# Estimates from a network trained on simulations for real and hypothetical materials

[ML-r2SCAN+U and HSE06] Ga7NiMo7O23 (Cm): static permittivity = 11.1
[ML-r2SCAN+U] orthorhombic Ba3Fe2S7 (Ccce), neutral Va_S, at the S-rich extreme: defect formation energy = 0.32 eV
[ML-r2SCAN+rVV10 with HSE06 band edges] Ba4As2O(001) on top of Bi2O2Se(112): valence offset (film less substrate) = 1.04 eV
[an ML model of a learned potential] amorphous Sb21Se67Te12: density = 5.02 g/cm³
[ML-r2SCAN+rVV10 with HSE06 band edges] Ni(001) on Ca-ended CaTiO3(010) (orthorhombic perovskite structure): electron barrier = 0.99 eV
[ML-r2SCAN meta-GGA] triclinic Cu2RuO4 (P-1), (01-1) slab: work function = 5.36 eV
[ML-r2SCAN meta-GGA] rhombohedral TiMo6Se6S2 (R-3), (10-17) slab: surface energy = 0.47 J/m2
[ML-r2SCAN with HSE06 band edges] VSi2 on CdTe(001) (remark: this method failed a lab check): electron barrier = 0.42 eV
[ML-HSE06+SOC] Mg0.3125Zn0.6875O/Al0.5625Ga0.4375N on GaN(0001) (remark: this method failed a lab check): hole barrier from the first layer into the second = 0.17 eV
[ML-r2SCAN meta-GGA] monoclinic TaSbO4 (Cc), calculated at 300 K: isotopically pure lattice thermal conductivity = 2.54 W/(m K)
[ML-HSE06 hybrid DFT] amorphous Te–Ta–O–N (26.4 at.% Te, 9.3 at.% Ta, 41.2 at.% O and 23.2 at.% N) (remark: a learned potential made the glass): predicted gap with tail states = 2.63 eV
[ML-r2SCAN meta-GGA] Nb14WGe (Cmmm), (010) surface: work function = 4.53 eV
[ML-r2SCAN+rVV10] amorphous Al–Si–Zn–O (19.5 at.% Al, 10.7 at.% Si, 9.5 at.% Zn and 60.2 at.% O) (remark: a learned potential made the glass): density = 3.32 g/cm³
[ML-HSE06 hybrid DFT] orthorhombic Bi4Ti3O12 (Aea2), (100) slab, from the bulk band edges: ionization energy = 7.18 eV
[ML-r2SCAN meta-GGA] trigonal ordered Ta0.25Nb0.75V2 (P3m1): plasma frequency = 2.43 eV
[ML-r2SCAN meta-GGA] orthorhombic PdGaAuIn (Pmmm): energy of formation = -0.32 eV/atom